In place of calculations or measurements, all entries below give a machine-learned model's estimate of what the named method would yield. Some random noise has been added.

[surrogate DFT-HSE06] The pairing energy (neutral defects, energy released on pairing) for a nearest-neighbor S_N–Si_N pair in c-BN is 3.9 eV.
We report the surrogate DFT-HSE06 binding energy (positive if they attract) (between neutral defects) for the Ti$_{\mathrm{i}}$-Ge$_{\mathrm{Zn}}$ associate in cubic zinc telluride as 1.4 eV.
The surrogate DFT-HSE06 functional places the binding energy (positive if they attract) (between neutral defects) for the Fe–Sc complex (Fe$_\text{i}$–Sc$_\text{i}$) in cubic In$_2$O$_3$ at -0.51 eV.
Next is the H adatom and a single Au adatom on neighbouring sites in WS$_2$ monolayer (remark: all defects neutral), where surrogate DFT-HSE06 puts the defect-defect binding energy at 3.1 eV.
Estimated complex binding energy for neutral defects (isolated defects minus complex) for the H_i–Na_i center in rhombohedral lanthanum aluminium oxide (surrogate DFT-HSE06): 0.6 eV.
Within the surrogate DFT-HSE06 approximation, the binding energy (neutral pair from neutral constituents, energy released on pairing) for a chlorine atom occupying an oxygen lattice site next to interstitial sodium in α-SnO (P4/nmm) takes the value 0.8 eV.
For a vacancy of Si next to Cu on Si's site in HfSiO4 (I41/amd), we find the surrogate DFT-HSE06 binding energy (positive if they attract) (between neutral defects) to be 1.6 eV.
Estimated binding energy Eb (neutral pair from neutral constituents, positive means attraction) for substitutional tellurium on the oxygen site adjacent to substitutional silicon on the oxygen site (Te_O–Si_O) in θ-aluminum(III) oxide (No. 12) (surrogate DFT-HSE06): -0.21 eV.
Within surrogate DFT-HSE06, the binding energy of the complex (neutral defects, positive means attraction) for Cd on W's site next to interstitial Ru in 2H-WSe2 (P63/mmc) comes to 1.9 eV.
